- CuLa2O4(210) slab in P42/mbc: ML-r2SCAN+U+rVV10 surface energy 1.2 J/m2
- CdMnHf2O7(010) slab in Cmcm: ML-r2SCAN meta-GGA surface energy 1.3 J/m2
- La16SiO19(SO3)7(1-10) slab in P1: ML-r2SCAN meta-GGA surface energy 0.7 J/m2
- YFe(AsO4)2(112) slab in C2/m: ML-r2SCAN meta-GGA surface energy 0.7 J/m2
- ScHf3N6(11-20) slab in P6322: ML-r2SCAN meta-GGA surface energy 1.2 J/m2
- CuPd3(111) slab in Pm-3m: ML-r2SCAN meta-GGA surface energy 1.5 J/m2
- YNbRu2(331) slab in Fm-3m: ML-r2SCAN meta-GGA surface energy 2.0 J/m2
- Li2BiS3(110) slab in P-1: ML-r2SCAN+rVV10 surface energy 0.3 J/m2
- Sc3Zn3Al in Imm2, (100) surface: ML-r2SCAN meta-GGA surface energy 1.4 J/m2
- Pm2Ti2O7 in Fd-3m, (210) surface: ML-r2SCAN meta-GGA surface energy 1.3 J/m2
- Cs2Ga7Sb(112) slab in P-4m2: ML-r2SCAN meta-GGA surface energy 0.4 J/m2
- BiCu3SnS4(430) slab in Pbca: ML-r2SCAN meta-GGA surface energy 0.3 J/m2
- Ca5ThV2Ga6O21(210) slab in P-1: ML-r2SCAN+rVV10 surface energy 1.2 J/m2
- LaFeGe2 in P21/m, (210) surface: ML-r2SCAN meta-GGA surface energy 0.9 J/m2
- Ca4Ni3O8 in I4/mmm, (101) surface: ML-r2SCAN meta-GGA surface energy 1.2 J/m2
- NbRuAl in P42/mmc, (210) surface: ML-r2SCAN meta-GGA surface energy 2.4 J/m2